Neural-network predictions

crystal & symmetry & theory & bulk modulus [GPa] \\
\hline
La3MgCu2 & P4/mmm & ML-r²SCAN & 45 \\